Properties predicted by machine learning for possibly hypothetical materials.

We ran ML-hybrid DFT (HSE06) on the (100) face of cubic zinc pyrovanadate in Fd3̄m (from the bulk band edges) and found that its VBM depth below vacuum is 8.12 eV.